Q: What does ML-DD-RSH-CAM give for an In-for-Mg substitution in Mg2V2O7 in #14 (remark: further charges may be stable)?
A: The (0/+1) donor level above the valence band is 4.34 eV.

Task: estimate the ML-r2SCAN with HSE06 band edges result for a Ba-on-Li antisite in Ba2LaLi5S6 in #12 (remark: further charges may be stable).
Answer: (0/+1) donor level above the valence band 3.10 eV

Q: What does ML-r2SCAN+rVV10 with HSE06 band edges give for an O-for-Se substitution in SrTeSe2 in #6 (remark: further charges may be stable)?
A: The (0/+1) donor level above the valence band is 0.08 eV.

Task: estimate the ML-r2SCAN with HSE06 band edges result for Li on Mg's site in MgSrSe2 in I-42d (remark: further charges may be stable).
Answer: (0/+1) donor level above the valence band 0.57 eV

Task: estimate the ML-HSE06 hybrid DFT result for a S-on-Zn antisite in SnZn3S4 in #215 (remark: further charges may be stable).
Answer: (0/+1) donor level above the valence band 0.19 eV

Q: What does ML-r2SCAN with HSE06 band edges give for interstitial H in LuBi2O4Cl in #19 (remark: further charges may be stable)?
A: The (0/+1) donor level above the valence band is 3.01 eV.

Task: estimate the ML-HSE06 hybrid DFT result for a S-on-Se antisite in SbPSeS2 in #14 (remark: further charges may be stable).
Answer: (0/+1) donor level above the valence band 0.07 eV

Q: What does ML-HSE06 hybrid DFT give for an O-for-As substitution in Cs3Ag3As2 in #166 (remark: further charges may be stable)?
A: The (0/+1) donor level above the valence band is 1.26 eV.

Task: estimate the ML-HSE06 hybrid DFT result for interstitial P in Al2PAs in P-4m2 (remark: further charges may be stable).
Answer: (0/+1) donor level above the valence band 1.02 eV

Q: What does ML-r2SCAN with HSE06 band edges give for a Mg-for-Cu substitution in K2Cu2TiTe4 in #132 (remark: further charges may be stable)?
A: The (0/+1) donor level above the valence band is 1.03 eV.

Q: What does ML-HSE06 hybrid DFT give for a Cl-for-O substitution in MnSeO3 in #62 (remark: further charges may be stable)?
A: The (0/+1) donor level above the valence band is 2.23 eV.

Q: What does ML-DD-RSH-CAM give for a Pt-for-O substitution in SrSiTeO6 in #149 (remark: further charges may be stable)?
A: The (0/+1) donor level above the valence band is 4.32 eV.

Q: What does ML-HSE06 hybrid DFT give for a C-for-N substitution in MgB9N in #166 (remark: further charges may be stable)?
A: The (0/+1) donor level above the valence band is 0.25 eV.

Q: What does ML-r2SCAN with HSE06 band edges give for a N-for-C substitution in SiC in #156 (remark: further charges may be stable)?
A: The (0/+1) donor level above the valence band is 2.71 eV.

Q: What does ML-r2SCAN with HSE06 band edges give for an O-for-F substitution in scheelite-type SrZnF4 (remark: further charges may be stable)?
A: The (0/+1) donor level above the valence band is 1.70 eV.

Q: What does ML-HSE06 hybrid DFT give for N on O's site in MgO in Fm-3m (remark: further charges may be stable)?
A: The (0/+1) donor level above the valence band is 1.10 eV.